ML estimates for real and hypothetical materials (not calculations):

ML-r²SCAN run on AgTaOF4 (P3m1) finished: splitting of the top two valence bands = 0.00 eV
ML-r2SCAN+U run on Mn(AsF6)2 (I-42d) finished: electron mass m* in the basal (ab) plane = 0.9 m_e
ML-HSE run on TlCo2O6 (P-31m) finished: E(lowest non-FM order) − E(FM) = 3 meV per magnetic atom
ML-r2SCAN+U run on La4Fe3Co3P3O21 (P-1), 300 K finished: lattice thermal conductivity along the c axis = 2.1 W m-1 K-1
ML-r2SCAN+rVV10 with HSE06 band edges run on Ag3NbSe2S2 (Cmm2), H at an interstitial site (H_{i}), under the most favorable growth conditions for the defect (remark: further charges may be stable) finished: defect formation energy ΔH_D,q (q = -1, E_F = E_V) = 3.6 eV
ML-r2SCAN+rVV10 run on C6H5NO5S (P-1) finished: elastic tensor component C44 = 11 GPa
ML-r²SCAN run on Ag2Zn4Ga3 (P-1) finished: unscreened Drude plasma frequency ħω_p = 7.3 eV
ML-r²SCAN run on Y2Ta2Ge3 (C2/m) finished: spectral width of the hyperbolic regime = 0.00 eV
ML-r2SCAN+U run on Zn3Ta2O7 (P-1) finished: elastic tensor component C33 = 211 GPa
ML-HSE06 + SOC run on AlGaAs (81.25% Al)/In0.5Al0.3125Ga0.1875As0.8125P0.1875, coherently strained to (110)-oriented AlP0.375Sb0.625 finished: predicted band gap E_g of In0.5Al0.3125Ga0.1875As0.8125P0.1875 = 1.2 eV
ML-r²SCAN run on Cr3Ni (Fm-3m) finished: transverse sound velocity = 3.7 km s⁻¹
ML-r²SCAN run on Ca2Be2C3SeO12 (C2/c) finished: Debye temperature from the mean phonon frequency = 1081 K